compound; space group; method; bulk modulus K [GPa]
Mn10CrFe4Pt; P-6m2; ML-DFT-r2SCAN; 101
NaBeAsO4; I-4; ML-DFT-r2SCAN; 67